Estimated by a model fitted to DFT

{"compound": "4H-SiC", "space_group": "P63mc", "system": "complex of Al at a Si site and Ni in place of one Si atom", "method": "estimated HSE06", "fixed-charge binding energy (q = +1) [eV]": 0.37}
{"compound": "silicon", "system": "Ag on Si's site next to interstitial Be", "method": "estimated HSE06", "fixed-charge binding energy for Ag_Si(-1) + Be_i(0) → Ag_Si–Be_i(-1) [eV]": 1.49}
{"compound": "monoclinic HfO2", "system": "nearest-neighbor pair of an extra, interstitial N atom and a missing Hf atom", "method": "ML-predicted HSE06", "pair binding energy at total charge -7 [eV]": -1.14}
{"compound": "Ge-I", "system": "phosphorus in place of one germanium atom next to interstitial carbon", "method": "ML-HSE06", "association energy for P_Ge(+1) + C_i(-1) → P_Ge–C_i(0) [eV]": 0.88}